Machine-learning estimates, not calculations

wurtzite AlN (space group P63mc), As on N's site next to Ge on Al's site by ML-estimated HSE => binding energy of the complex for As<sub>N</sub>[0] + Ge<sub>Al</sub>[+] -> (As<sub>N</sub>–Ge<sub>Al</sub>)[+] (positive means attraction) 0.43 eV
InGaZnO<sub>4</sub> (IGZO) (space group P2/m), manganese–tungsten defect pair (Mn<sub>In</sub>–W<sub>In</sub>), chemically ordered alloy by ML-predicted HSE => binding energy of the complex for Mn<sub>In</sub>[0] + W<sub>In</sub>[2+] -> (Mn<sub>In</sub>–W<sub>In</sub>)[2+] (positive means attraction) 0.19 eV
hexagonal boron nitride, tantalum–hydrogen defect pair (Ta<sub>B</sub>–H<sub>i</sub>) by estimated HSE => binding energy of the complex for Ta<sub>B</sub>[0] + H<sub>i</sub>[+] -> (Ta<sub>B</sub>–H<sub>i</sub>)[+] (positive means attraction) 3.49 eV
CuAu-type InGaAs<sub>2</sub>, tantalum–hydrogen defect pair (Ta<sub>Ga</sub>–H<sub>i</sub>), chemically ordered alloy by ML-estimated HSE => binding energy of the complex for Ta<sub>Ga</sub>[2+] + H<sub>i</sub>[+] -> (Ta<sub>Ga</sub>–H<sub>i</sub>)[3+] (positive means attraction) -0.49 eV
HfZrO<sub>4</sub> (HZO) (space group Pc), scandium–tungsten defect pair (Sc<sub>Hf</sub>–W<sub>Hf</sub>), chemically ordered alloy by ML-predicted HSE => binding energy of the complex for Sc<sub>Hf</sub>[-] + W<sub>Hf</sub>[+] -> (Sc<sub>Hf</sub>–W<sub>Hf</sub>)[0] (positive means attraction) 0.25 eV
monoclinic HfO2 (space group P21/c), Nb on Hf's site next to interstitial Fe by ML-estimated HSE => binding energy of the complex for Nb<sub>Hf</sub>[+] + Fe<sub>i</sub>[0] -> (Nb<sub>Hf</sub>–Fe<sub>i</sub>)[+] (positive means attraction) 0.32 eV
cubic indium oxide, beryllium–chromium defect pair (Be<sub>In</sub>–Cr<sub>i</sub>) by surrogate HSE => binding energy of the complex for Be<sub>In</sub>[0] + Cr<sub>i</sub>[3+] -> (Be<sub>In</sub>–Cr<sub>i</sub>)[3+] (positive means attraction) 1.72 eV
alpha-tin monoxide, nitrogen–scandium defect pair (N<sub>O</sub>–Sc<sub>Sn</sub>) by estimated HSE => binding energy of the complex for N<sub>O</sub>[-] + Sc<sub>Sn</sub>[+] -> (N<sub>O</sub>–Sc<sub>Sn</sub>)[0] (positive means attraction) 0.41 eV
β-gallium oxide, lithium–antimony defect pair (Li<sub>Ga</sub>–Sb<sub>Ga</sub>) by ML-HSE => binding energy of the complex for Li<sub>Ga</sub>[-] + Sb<sub>Ga</sub>[2+] -> (Li<sub>Ga</sub>–Sb<sub>Ga</sub>)[+] (positive means attraction) 1.2 eV
hexagonal gallium nitride, tin–zirconium defect pair (Sn<sub>Ga</sub>–Zr<sub>Ga</sub>) by surrogate HSE => binding energy of the complex for Sn<sub>Ga</sub>[+] + Zr<sub>Ga</sub>[+] + 2 e⁻ -> (Sn<sub>Ga</sub>–Zr<sub>Ga</sub>)[0] (positive means attraction) -0.28 eV
α-quartz silica (space group P3<sub>2</sub>21), arsenic–lithium defect pair (As<sub>Si</sub>–Li<sub>i</sub>) by ML-HSE => binding energy of the complex for neutral pair from neutral constituents (positive means attraction) 4.89 eV
zinc-blende gallium arsenide (space group F-43m), niobium–tin defect pair (Nb<sub>Ga</sub>–Sn<sub>Ga</sub>) by ML-predicted HSE => binding energy of the complex for Nb<sub>Ga</sub>[2+] + Sn<sub>Ga</sub>[+] -> (Nb<sub>Ga</sub>–Sn<sub>Ga</sub>)[3+] (positive means attraction) -0.55 eV
monoclinic zirconia, lanthanum–rhenium defect pair (La<sub>Zr</sub>–Re<sub>Zr</sub>) by surrogate HSE => binding energy of the complex for La<sub>Zr</sub>[-] + Re<sub>Zr</sub>[+] -> (La<sub>Zr</sub>–Re<sub>Zr</sub>)[0] (positive means attraction) 0.41 eV
wurtzite zinc oxide, carbon–fluorine defect pair (C<sub>O</sub>–F<sub>O</sub>) by ML-predicted HSE => binding energy of the complex for C<sub>O</sub>[-] + F<sub>O</sub>[+] -> (C<sub>O</sub>–F<sub>O</sub>)[0] (positive means attraction) 0.63 eV
A-lanthanum oxide, calcium–cobalt defect pair (Ca<sub>La</sub>–Co<sub>i</sub>) by ML-predicted HSE => binding energy of the complex for Ca<sub>La</sub>[-] + Co<sub>i</sub>[+] -> (Ca<sub>La</sub>–Co<sub>i</sub>)[0] (positive means attraction) 0.43 eV
molybdenite (molybdenum disulfide) (space group P6<sub>3</sub>/mmc), chromium–hydrogen defect pair (Cr<sub>i</sub>–H<sub>i</sub>) by ML-predicted HSE => binding energy of the complex for neutral pair from neutral constituents (positive means attraction) 1.52 eV
zinc-blende gallium phosphide (space group F-43m), vacancy–nickel defect pair (V<sub>P</sub>–Ni<sub>i</sub>) by surrogate HSE => binding energy of the complex for V<sub>P</sub>[+] + Ni<sub>i</sub>[0] -> (V<sub>P</sub>–Ni<sub>i</sub>)[+] (positive means attraction) 1.02 eV
β-silicon nitride, phosphorus–vacancy defect pair (P<sub>N</sub>–V<sub>N</sub>) by estimated HSE => binding energy of the complex for P<sub>N</sub>[0] + V<sub>N</sub>[3-] -> (P<sub>N</sub>–V<sub>N</sub>)[3-] (positive means attraction) 1.44 eV
alpha-alumina (space group R-3c), gallium–tungsten defect pair (Ga<sub>Al</sub>–W<sub>Al</sub>) by ML-predicted HSE => binding energy of the complex for neutral pair from neutral constituents (positive means attraction) -0.01 eV
quartz-type germanium dioxide, sodium–scandium defect pair (Na<sub>Ge</sub>–Sc<sub>Ge</sub>) by surrogate HSE => binding energy of the complex for Fermi level at the host's own trapped hole's level (positive means attraction) -0.53 eV
diamond-cubic Ge (space group Fd-3m), interstitial Li next to interstitial Li by ML-estimated HSE => binding energy of the complex for Li<sub>i</sub>[+] + Li<sub>i</sub>[+] + 2 e⁻ -> (Li<sub>i</sub>–Li<sub>i</sub>)[0] (positive means attraction) 0 eV
diamond cubic silicon (space group Fd-3m), chromium–oxygen defect pair (Cr<sub>i</sub>–O<sub>i</sub>) by surrogate HSE => binding energy of the complex for Cr<sub>i</sub>[+] + O<sub>i</sub>[0] -> (Cr<sub>i</sub>–O<sub>i</sub>)[+] (positive means attraction) 0.53 eV
B1 magnesium oxide, hafnium–zinc defect pair (Hf<sub>Mg</sub>–Zn<sub>Mg</sub>) by estimated HSE => binding energy of the complex for Fermi level at the conduction band minimum (positive means attraction) 0.62 eV
fluorite ceria, magnesium–phosphorus defect pair (Mg<sub>Ce</sub>–P<sub>Ce</sub>) by surrogate HSE => binding energy of the complex for Mg<sub>Ce</sub>[+] + P<sub>Ce</sub>[+] -> (Mg<sub>Ce</sub>–P<sub>Ce</sub>)[2+] (positive means attraction) 0.82 eV